Neural-network predictions for materials that may not exist.

Crystal  Theory  γ_int [J/m²]
CdS(10-10) with a Lu overlayer  ML-r²SCAN  -4.0
AlN(0001) with a TaC overlayer  ML-r²SCAN  1.8
Hf5Ga3 on ZnTe(110)  ML-r²SCAN  0.6
AlGaN2(0001) with a Sc3Si5 overlayer  ML-r²SCAN  -0.1